Surrogate-model predictions

Crystal	Case	Method	Remark	0/-1 ionization level above the VBM [eV]
monoclinic HfO2	substitutional Ca on the Hf site immediately neighbouring a single Li atom replacing Hf	surrogate HSE06	shallow levels aren't counted	1.04